According to ML-r2SCAN+rVV10 with HSE06 band edges, F-43m BAs(110) on F-43m CdTe(110) has a valence offset (film less substrate) of 0.6 eV.

According to ML-r2SCAN+rVV10 with HSE06 band edges, the KF(100)/TaON(100) interface has a valence offset (film less substrate) of -1.5 eV.